Neural-network predictions for known or invented materials (not first-principles results):

At the ML-HSE06 with spin-orbit coupling level, Th(AsO4)Br (space group P2_1/m) shows an estimated band gap of 4.6 eV.
According to ML-DFT (r2SCAN), Cs2Os(PO)(PO2)2I3 (space group P2_1/m) has a hole mass of 4 m_e.
At the ML model of the study of adsorption in HSE06 (starting from r2SCAN's structures) level, the (10-14) surface plane of HfWC2 (space group R-3m) shows an adsorption energy of Cl by HSE06 of -1.6 eV.
According to ML-r2SCAN0, Mg(IO3)2·H2O (space group P2_1/c) has an electronic permittivity of 2.9.